Values estimated by a neural network for possibly hypothetical materials (not calculations).

Calculations on C2GeO3 (C2/m) with ML-r2SCAN shifted to the HSE06 gap yield an optical absorption coefficient for vertical transitions at a wavelength of 589 nm of 0.0 per μm.
With ML-r2SCAN meta-GGA, we obtain for Sc3In4Pd2Ru3 (Pnma) a bulk modulus B of 130 GPa.
With ML-r2SCAN meta-GGA, we obtain for LiZr8Al2Fe8B4 (C2) a modulus of elasticity of 200 GPa.
With ML-r2SCAN+U, we obtain for Rb2ZnBr2F2 (I4/mmm) a vibrational free energy F_vib at T = 1000 K of -454 meV atom⁻¹.